Estimated by a model fitted to DFT

Task: estimate the surrogate HSE06 result for a Sn–Cu defect pair (Sn_Ga–Cu_i) in gallium nitride (GaN).
Answer: binding energy ((Sn_Ga-Cu_i)× formed from Sn_Ga• + Cu_i′, positive if bound) 0.83 eV

Task: estimate the estimated HSE06 result for a Br–Fe defect pair (Br_O–Fe_i) in rutile germanium dioxide (P4_2/mnm, #136).
Answer: binding energy ((Br_O-Fe_i)• formed from Br_O• + Fe_i×, positive if bound) 0.21 eV

Q: What does surrogate HSE06 give for a Cu–Fe defect pair (Cu_Si–Fe_i) in zinc-blende SiGe (an ordered alloy)?
A: The binding energy ((Cu_Si-Fe_i)• formed from Cu_Si× + Fe_i•, positive if bound) is 0.66 eV.

Task: estimate the ML-predicted HSE06 result for F on O's site next to Si on Hf's site in HfZrO4 (Pc) (an ordered alloy).
Answer: binding energy ((F_O-Si_Hf)• formed from F_O• + Si_Hf×, positive if bound) 0.54 eV

Task: estimate the ML-HSE06 result for a Cd–Si defect pair (Cd_Hf–Si_O) in o-hafnium oxide (Pca2_1, #29).
Answer: binding energy ((Cd_Hf-Si_O)•••• formed from Cd_Hf′′ + Si_O••••••, positive if bound) 3.64 eV

Q: What does ML-estimated HSE06 give for a Li–Si defect pair (Li_Al–Si_O) in alpha-alumina?
A: The binding energy ((Li_Al-Si_O)′′′ formed from Li_Al′′ + Si_O′, positive if bound) is -0.66 eV.

Q: What does ML-HSE06 give for a complex of boron replacing zinc and lithium replacing zinc in InGaZnO4 (IGZO) (P2/m) (ordered alloy phase)?
A: The binding energy (Fermi level in the middle of the gap, positive if bound) is 0.53 eV.

Q: What does estimated HSE06 give for a Fe–Cr defect pair (Fe_Ga–Cr_i) in gallium arsenide (GaAs)?
A: The binding energy (neutral defects, positive if bound) is 1.27 eV.

Task: estimate the estimated HSE06 result for a Sn–Te defect pair (Sn_Zn–Te_O) in zinc oxide (ZnO).
Answer: binding energy ((Sn_Zn-Te_O)• formed from Sn_Zn• + Te_O×, positive if bound) 0.02 eV

Q: What does ML-predicted HSE06 give for a C–Pd defect pair (C_Si–Pd_Si) in silicon (Si)?
A: The binding energy ((C_Si-Pd_Si)× formed from C_Si× + Pd_Si×, positive if bound) is 0.62 eV.

Task: estimate the ML-estimated HSE06 result for a N–H defect pair (N_Al–H_i) in aluminum nitride (AlN).
Answer: binding energy ((N_Al-H_i)× formed from N_Al′ + H_i•, positive if bound) 3.18 eV

Task: estimate the ML-estimated HSE06 result for a Cd–Co defect pair (Cd_Mg–Co_i) in magnesium oxide (MgO).
Answer: binding energy ((Cd_Mg-Co_i)•• formed from Cd_Mg× + Co_i••, positive if bound) 0.17 eV

Q: What does ML-estimated HSE06 give for a Be–Ge defect pair (Be_Si–Ge_Si) in α-quartz silica?
A: The binding energy ((Be_Si-Ge_Si)′′ formed from Be_Si′′ + Ge_Si×, positive if bound) is 0.14 eV.

Task: estimate the ML-HSE06 result for an As–O defect pair (As_C–O_C) in 4H-silicon carbide.
Answer: binding energy ((As_C-O_C)••• formed from As_C• + O_C••, positive if bound) -0.77 eV

Task: estimate the estimated HSE06 result for a Cl–H defect pair (Cl_i–H_i) in rutile titanium dioxide.
Answer: binding energy (neutral defects, positive if bound) 0.65 eV

Q: What does estimated HSE06 give for a F–Li defect pair (F_O–Li_Si) in zircon (ZrSiO4)?
A: The binding energy (Fermi level at the valence band maximum, positive if bound) is 0.99 eV.

Q: What does surrogate HSE06 give for a Ga–Fe defect pair (Ga_In–Fe_i) in bixbyite indium oxide?
A: The binding energy (Fermi level in the middle of the gap, positive if bound) is 0.48 eV.

Task: estimate the estimated HSE06 result for Al on In's site next to Li on Ga's site in CuAu-I ordered InGaAs2 (P-4m2) (an ordered alloy).
Answer: binding energy ((Al_In-Li_Ga)′′ formed from Al_In× + Li_Ga′′, positive if bound) -0.04 eV

Q: What does estimated HSE06 give for a F–H defect pair (F_i–H_i) in cubic diamond (carbon)?
A: The binding energy ((F_i-H_i)× formed from F_i′ + H_i•, positive if bound) is 2.63 eV.

Q: What does estimated HSE06 give for a Sr–Li defect pair (Sr_La–Li_i) in rhombohedral lanthanum aluminate (R-3c, #167)?
A: The binding energy (Fermi level at the conduction band minimum, positive if bound) is 0.22 eV.

Q: What does ML-HSE06 give for Na on Zn's site next to Sn on Zn's site in zinc-blende ZnS (F-43m)?
A: The binding energy (neutral defects, positive if bound) is 2.33 eV.

Task: estimate the ML-estimated HSE06 result for an Al–Co defect pair (Al_Cu–Co_i) in cuprous oxide (Cu2O) (Pn-3m, #224).
Answer: binding energy ((Al_Cu-Co_i)× formed from Al_Cu× + Co_i×, positive if bound) 0.38 eV

Q: What does ML-estimated HSE06 give for Te on Sb's site next to interstitial vanadium (V, which isn't a vacancy) in zinc-blende GaSb (F-43m)?
A: The binding energy (neutral defects, positive if bound) is 0.29 eV.

Task: estimate the estimated HSE06 result for a F–O defect pair (F_i–O_i) in beta-gallium oxide.
Answer: binding energy ((F_i-O_i)• formed from F_i× + O_i•, positive if bound) 0.63 eV

Task: estimate the estimated HSE06 result for a P–Li defect pair (P_Ge–Li_i) in germanium (Ge).
Answer: binding energy (neutral defects, positive if bound) 0.02 eV

Task: estimate the ML-predicted HSE06 result for a Cl–F defect pair (Cl_N–F_O) in disilicon dinitride oxide (Si2N2O) (Cmc2_1, #36).
Answer: binding energy ((Cl_N-F_O)••• formed from Cl_N•• + F_O•, positive if bound) -0.99 eV

Q: What does ML-predicted HSE06 give for In on B's site next to La on B's site in h-BN (P63/mmc)?
A: The binding energy ((In_B-La_B)′ formed from In_B′ + La_B×, positive if bound) is 0.83 eV.

Task: estimate the ML-HSE06 result for a Ga–In defect pair (Ga_Hf–In_Si) in hafnon (hafnium silicate).
Answer: binding energy ((Ga_Hf-In_Si)• formed from Ga_Hf• + In_Si×, positive if bound) 1.13 eV

Task: estimate the ML-estimated HSE06 result for a Be–Ga defect pair (Be_La–Ga_O) in hexagonal lanthanum oxide (P-3m1, #164).
Answer: binding energy ((Be_La-Ga_O)× formed from Be_La′ + Ga_O•, positive if bound) 2.28 eV

Q: What does ML-estimated HSE06 give for a Ca–W defect pair (Ca_Zr–W_Zr) in monoclinic zirconia?
A: The binding energy (neutral defects, positive if bound) is 5 eV.

Q: What does estimated HSE06 give for a N–Ni defect pair (N_P–Ni_i) in indium phosphide (InP)?
A: The binding energy (neutral defects, positive if bound) is 0.3 eV.

Task: estimate the ML-HSE06 result for a La–Ta defect pair (La_Mo–Ta_Mo) in 2H-molybdenum disulfide.
Answer: binding energy ((La_Mo-Ta_Mo)′′ formed from La_Mo′ + Ta_Mo′, positive if bound) -0.48 eV